Estimates, from a fitted model

For each compound: ML-estimated a-axis lattice constant [Angstrom]; ML-estimated thermal conductivity [W/(cm K)]
Nd0.6La2.4Ga5O12 (Ia-3d, #230) is 12.0 0.0377
Ir2RuGe (R-3m) is 5.33 0.145
F19Os6Sr4 (I23, #197) is 7.7 0.0167
Li3O14Ta5 (P31m, #157) is 6.05 0.0334
PdPtSi (P-62m, #189) is 6.7 0.129
Ce4FeMg (F-43m, #216) is 13.7 0.0090
Be2CuTe4V (I-42m, #121) is 6.08 0.0489
CeCuPt2 (Fm-3m, #225) is 5.66 0.153
As2MgNi10 (P4/nmm, #129) is 5.28 0.172
Gd0.68Y0.32PtMg (P-62m, #189) is 7.6 0.133
AlHfPt2 (Fm-3m, #225) is 5.87 0.155
SeBi12 (Im-3) is 6.7 0.054
CeCu2Si1.04Ge0.96 (I4/mmm, #139) is 4.15 0.142
Ir6LaP4 (P-6m2, #187) is 7.3 0.111
Cs3F2NaO6P2 (P-3m1, #164) is 6.04 0.0080
CoCd3Te4 (F-43m) is 6.6 0.0177
Pr2Ni5C3 (P4/mbm) is 7.0 0.0419
Fe2ISc (Fm-3m, #225) is 5.06 0.058
Tm0.77Er0.23Al2 (Fd-3m, #227) is 8.0 0.175
BaNi1.92Co0.08As2 (I4/mmm) is 4.14 0.126
Ca2O6PPr (Fm-3m, #225) is 7.8 0.0205
Al6Co12Sm (R-3m, #166) is 8.0 0.130
BaCuTe0.92Se0.08F (P4/nmm, #129) is 4.43 0.0126
Ge0.86Si0.14O2 (P3_121, #152) is 5.37 0.059
Ag4Cr (I4/mmm, #139) is 4.51 0.440
Be3Zr (P6_3/mcm, #193) is 5.02 0.415
Gd3Ge3Rb2 (P-6m2, #187) is 5.71 0.0178
OPSbSr4 (I4mm, #107) is 4.88 0.0112
Ce0.9La0.1O1.915 (Fm-3m) is 5.67 0.080
CaIn2Ni4 (I4/mcm, #140) is 8.0 0.210
Ce3AlC0.7939La0.1401N0.025 (Pm-3m, #221) is 7.6 0.0139
antiperovskite AlCTb3 is 4.77 0.0288